Surrogate-model predictions

formula, symmetry, case, theory, remark, result
rutile SnO2, -, C on O's site next to interstitial H, ML-predicted HSE06, shallow levels aren't counted, +7/+5 level below the conduction band minimum 1.97 eV
bixbyite In2O3, -, nearest-neighbour configuration of substitutional W on the In site and Hf on the In sublattice, estimated HSE06, shallow levels aren't counted, transition level below conduction band (+4/+3) 0.38 eV
A-La2O3, -, extra O atom between lattice sites paired with one Cd atom in place of a host La atom at nearest-neighbour distance, ML-predicted HSE06, shallow levels aren't counted, distance of the -3/-5 level below the conduction band 0.05 eV
silicon, -, interstitial Be atom in the first coordination shell of a single N interstitial, ML-HSE06, shallow levels aren't counted, transition level below conduction band (+1/-1) 0.11 eV
wurtzite ZnO, -, Cu_Zn-Nb_Zn pair, ML-HSE06, shallow levels aren't counted, +2/+1 transition level relative to the CBM (downward) 0.59 eV
β-Ga2O3, C2/m, Cr_i-H_i pair, ML-HSE06, shallow levels aren't counted, E_C − ε(+3/+2) 1.7 eV
β-Si3N4, -, Ti on Si's site next to Ti on Si's site, ML-predicted HSE06, shallow levels aren't counted, 0/-1 thermodynamic level below the CBM 2.44 eV
tetragonal SrTiO3, -, 1NN complex of the Sc-on-Sr substitution with a single Fe atom replacing Sr, ML-estimated HSE06, shallow levels aren't counted, depth of the +3/+2 level below the CBM 3 eV
4H-SiC, -, nearest-neighbor pair of a N_C substitution and substitutional indium on the carbon sublattice, ML-estimated HSE06, shallow levels aren't counted, energy of the +1/0 transition below the conduction band bottom 1.99 eV
polar orthorhombic HfO2, -, complex of a W_Hf substitution and a V_Hf vacancy, ML-predicted HSE06, shallow levels aren't counted, charge transition level (-4/-5) below the conduction band minimum 0.65 eV
"Hf0.5Zr0.5O2 in hafnia's polar orthorhombic form, with Hf and Zr in alternate (001) planes", -, nearest-neighbour pair of F at an interstitial site and a vacancy left by a missing Zr atom, estimated HSE06, shallow levels aren't counted, 0/-1 level below the conduction band minimum 4.51 eV
θ-Al2O3, -, nearest-neighbour configuration of Hf at a site normally held by Al and the S_O substitutional defect, ML-estimated HSE06, shallow levels aren't counted, energy of the +3/+1 transition below the conduction band bottom 5.78 eV
zinc-blende ZnTe, -, substitutional Mo on the Zn site as a nearest neighbour of the Zn monovacancy, ML-HSE06, shallow levels aren't counted, transition level below conduction band (0/-1) 1.95 eV
HfSiO4, I41/amd, one Al atom in place of a host Si atom immediately neighbouring the Zr-on-Hf substitution, ML-predicted HSE06, shallow levels aren't counted, transition level below conduction band (-1/-2) 0.68 eV
2H-WSe2, P63/mmc, Li occupying one W site directly beside an interstitial F atom, ML-predicted HSE06, shallow levels aren't counted, ε(-1/-2) measured down from the conduction band edge 0.77 eV
wurtzite GaN, P63mc, As on N's site next to Y on Ga's site, ML-HSE06, shallow levels aren't counted, ε(+1/0) measured down from the conduction band edge 2.58 eV
cubic Y2O3, -, Al_Y-S_O complex, ML-estimated HSE06, shallow levels aren't counted, energy of the 0/-1 transition below the conduction band bottom 0.19 eV
α-quartz SiO2, -, vacant O site in the first coordination shell of the Cr interstitial, estimated HSE06, shallow levels aren't counted, depth of the +1/0 level below the CBM 3.2 eV
zinc-blende GaAs, F-43m, fluorine interstitial paired with interstitial oxygen, ML-HSE06, shallow levels aren't counted, energy of the +1/-1 transition below the conduction band bottom 1.11 eV
rhombohedral LaAlO3, -, Be substituting for La and Ga at a site normally held by La on neighbouring sites, ML-predicted HSE06, shallow levels aren't counted, depth of the +3/+2 level below the CBM 5.16 eV
germanium, -, complex of Hf at a Ge site and O substituting for Ge, estimated HSE06, shallow levels aren't counted, +2/+1 thermodynamic level below the CBM 0.71 eV
sinoite (Si2N2O), -, nearest-neighbour pair of Ag at a site normally held by Si and the Ga_Si substitutional defect, ML-estimated HSE06, shallow levels aren't counted, -2/-3 level below the conduction band minimum 3.35 eV
"zircon, ZrSiO4", -, nearest-neighbor pair of interstitial H and Zn in place of one Zr atom, ML-HSE06, shallow levels aren't counted, depth of the -1/-3 level below the CBM 0.66 eV